Estimates for ideal, clean interfaces

With ML-estimated r²SCAN+rVV10, we obtain for the cubic LaSe (100)/L10 NbIr (110) interface an ideal work of separation of 2.3 J/m².
Calculations on the orthorhombic Ag₂BaSnSe₄ (010)/orthorhombic Ag₂O₃ (110) interface with ML-estimated r²SCAN+rVV10 yield an ideal work of separation of 1.7 J/m².
Calculations on Cmcm KCuO2(010) on Pmc21 AlInN2(010) [wurtzite (10-10)] with ML-estimated r²SCAN+rVV10 yield an ideal work of separation of 0.5 J/m².
With ML-estimated r²SCAN+rVV10, we obtain for the cubic Co₂MnGa (110)/orthorhombic P₂O₅ (100) interface (remark: this method failed a lab check: work of separation) an ideal work of separation of 0.6 J/m².
With ML-estimated r²SCAN+rVV10, we obtain for Pnma TiB(101) on Fm-3m VH2(111) an ideal work of separation of 3.4 J/m².
Calculations on I-42m V3S(110) on I-42d CdSiAs2(110) with ML-estimated r²SCAN+rVV10 (remark: this method failed a lab check: work of separation) yield an ideal work of separation of 1.8 J/m².
With ML-estimated r²SCAN+rVV10, we obtain for P-6m2 WC(10-10) on Fm-3m PaAs(100) an ideal work of separation of 3 J/m².
With ML-estimated r²SCAN+rVV10, we obtain for the orthorhombic Ba₂PdF₆ (100)/orthorhombic Ba₃P₄ (100) interface an ideal work of separation of 1.6 J/m².
With ML-estimated r²SCAN+rVV10, we obtain for Tl(0001) on B-ended Ta2B(001) (CuAl2 structure) (remark: this method has passed no lab check, and failed one on pairs that react) an ideal work of separation of 1.6 J/m².
With ML-estimated r²SCAN+rVV10, we obtain for the CsCl-type NdHg (100)/trigonal CaI₂ (0001) interface (remark: this method failed a lab check: work of separation) an ideal work of separation of 0.4 J/m².
Calculations on the rhombohedral NdAlO₃ (10-14)/cubic Dy₂O₃ (110) interface with ML-estimated r²SCAN+rVV10 yield an ideal work of separation of 2 J/m².
Calculations on P63/mmc Ti(0001) on Pnma SrH2(011) with ML-estimated r²SCAN+rVV10 (remark: this method failed a lab check: work of separation) yield an ideal work of separation of 2 J/m².
Calculations on Fm-3m LuS(100) on I4/mmm Sr2ZnN2(001) with ML-estimated r²SCAN+rVV10 (remark: this method failed a lab check: work of separation) yield an ideal work of separation of 2.2 J/m².
Calculations on the cubic SrMg (111)/hexagonal Ti₅Si₃ (10-10) interface with ML-estimated r²SCAN+rVV10 yield an ideal work of separation of 2 J/m².
Calculations on the cubic LuPd (100)/C15 NdMg₂ (110) interface with ML-estimated r²SCAN+rVV10 yield an ideal work of separation of 2.5 J/m².
With ML-estimated r²SCAN+rVV10, we obtain for Cmcm YGe3(001) on P-3m1 PtTe2(0001) an ideal work of separation of 0.9 J/m².
With ML-estimated r²SCAN+rVV10, we obtain for the cubic YB₆ (111)/orthorhombic Ge₂ON₂ (100) interface (remark: this method failed a lab check: work of separation) an ideal work of separation of 2.6 J/m².
With ML-estimated r²SCAN+rVV10, we obtain for the cubic ZrN (100)/trigonal SrMg₂Sb₂ (0001) interface (remark: this method failed a lab check: work of separation) an ideal work of separation of 1 J/m².
With ML-estimated r²SCAN+rVV10, we obtain for the hexagonal HfB₂ (0001)/hexagonal CuS (0001) interface an ideal work of separation of 4.5 J/m².
Calculations on Pm-3m TmIn3(111) on Fd-3m TiW(111) [bcc (111)] with ML-estimated r²SCAN+rVV10 yield an ideal work of separation of 3 J/m².
With ML-estimated r²SCAN+rVV10, we obtain for the half-Heusler VFeSb (100)/rock-salt LiI (110) interface an ideal work of separation of 0.7 J/m².
Calculations on the orthorhombic Ag₃Sn (100)/monoclinic HfSe₃ (001) interface with ML-estimated r²SCAN+rVV10 (remark: this method failed a lab check: work of separation) yield an ideal work of separation of 0.8 J/m².
With ML-estimated r²SCAN+rVV10, we obtain for the hexagonal Ta₅N₆ (0001)/α-Ga (001) interface an ideal work of separation of 2.5 J/m².
With ML-estimated r²SCAN+rVV10, we obtain for C2 Ni5Ge3(100) on Amm2 BaTiO3(100) (remark: this method failed a lab check: work of separation) an ideal work of separation of 1.5 J/m².